NaPtAsS2 (Cmc2_1, orthorhombic) | ML-r²SCAN | mean lattice thermal conductivity with one isotope of each element at 300 K by the Boltzmann equation in r2SCAN 2.63 W/(m K)
Ta4W5Mo4 (C2/m, monoclinic) | ML-r²SCAN | shear modulus 116 GPa
Ti (0001) contact to InSe monolayer | ML-r²SCAN+rVV10 with HSE06 band edges (remark: this method failed a lab check) | electron barrier 0.99 eV
Sr2LaGa3Si3 (P-62m) | ML-r²SCAN | energy of formation -0.53 eV per atom
Hg2MnGe2 (R-3m, rhombohedral) | ML-rev-vdW-DF2 | energy of formation 0.12 eV per atom
P21/m ZrTe3(001) on R-3m NaLuS2(0001) | ML-r²SCAN+rVV10 (remark: this method failed a lab check) | work of separation 0.33 J/m²
PbNbF6 (C2/m, monoclinic) | ML-r²SCAN0 | static permittivity 13.5
Ge0.24Te0.69Se0.07 glass | an ML model of a learned potential | density 5.22 g/cm³